# Machine-learning estimates for materials that may not exist

[ML-DFT (r2SCAN)] Ba₄Tl₃BiSe₂F₁₆ (Pmn2₁): electronic permittivity by r2SCAN = 3.28
[ML-HSE06+SOC] In₀.₆₂₅Ga₀.₃₇₅As₀.₈₇₅P₀.₁₂₅/In₀.₃₇₅Al₀.₅Ga₀.₁₂₅As, strained to GaAs (001) (remark: this method failed a lab check): hole barrier from the first layer into the second = 0.29 eV
[ML-r2SCAN+rVV10] a-Mg₃₆Ca₁₄O₅₀ (remark: a learned potential made the glass): density = 2.92 g/cm³
[ML-r2SCAN+rVV10] SrThP2 (I41/amd): hole mass = 0.55 m_e
[ML-DFT (r2SCAN)] TiY/amorphous HfSiO₄ gate stack (remark: a learned potential made the glass): unrelaxed work of separation = 3.07 J/m²
[ML-r2SCAN+rVV10] LiAuGa₂Te₄ (P4̄m2): bulk modulus = 44.8 GPa
[ML-r2SCAN with hybrid band edges] amorphous Zr0.8Cu0.2O1.54N0.17 on GaN (remark: a learned potential made the glass; this method failed a lab check): electron barrier = 1.00 eV
[ML-DFT (r2SCAN)] BaZnSb₂O₅ (P1̄), (031̄)-oriented surface: surface energy = 0.34 J/m²
[ML-hybrid DFT (HSE06)] LiGaF4 (Cmmm), Ba on F's site (remark: further charges may be stable): transition level above valence band (+1/0) = 6.63 eV
[ML-r2SCAN and HSE06] Gd₇LaO₁₂ (I2₁2₁2₁): static dielectric constant = 14.7
[ML-r2SCAN+rVV10] K₈HBr₃Cl₄ (R3̄m): electron effective mass = 0.71 electron masses
[ML-DFT (r2SCAN)] GeRu₂O₅ (P2₁/c), (011)-oriented surface: work function = 5.30 eV
[ML-r2SCAN+rVV10] film of ThSe₂(101) on BaAgP(101̄0) (remark: this method failed a lab check): work of separation = 0.72 J/m²
[ML-r2SCAN with HSE06 band edges] CaPtTeO₆ (P312), Pt vacancy (V_{Pt}) (remark: further charges may be stable): transition level above valence band (0/-1) = 1.78 eV
[ML-r2SCAN+rVV10] Au(001) on CaO(110) (rock salt structure) (remark: this method failed a lab check): work of separation = 1.37 J/m²
[ML-r2SCAN+rVV10] CaGeBeS4 (Cmc21): hole mass = 1.05 m_e